{"compound": "CaBiRhO6", "space_group": "P-31c, #163", "method": "ML-r2SCAN", "vibrational Helmholtz energy A_vib at 100 K [meV per atom]": 60.6}
{"compound": "Ba2Ca2AgSb3", "space_group": "P-3m1, #164", "method": "ML-r2SCAN+rVV10", "vibrational Helmholtz energy A_vib at 100 K [meV per atom]": 10.1}